In0.25Ga0.75As0.75Sb0.25/In0.25Al0.75As0.6875Sb0.3125 on Zn0.5625Mg0.4375Te(001) / ML-HSE06+SOC (remark: this method failed a lab check) / barrier height for electrons going from In$_{0.25}$Ga$_{0.75}$As$_{0.75}$Sb$_{0.25}$ to In$_{0.25}$Al$_{0.75}$As$_{0.6875}$Sb$_{0.3125}$ 0.8 eV
junction between In$_{0.3125}$Ga$_{0.6875}$As$_{0.75}$P$_{0.25}$ and In$_{0.25}$Al$_{0.75}$As$_{0.125}$P$_{0.875}$, coherently strained to (110)-oriented GaAs / ML-HSE06+SOC (remark: this method failed a lab check) / barrier height for electrons going from In$_{0.3125}$Ga$_{0.6875}$As$_{0.75}$P$_{0.25}$ to In$_{0.25}$Al$_{0.75}$As$_{0.125}$P$_{0.875}$ 0.1 eV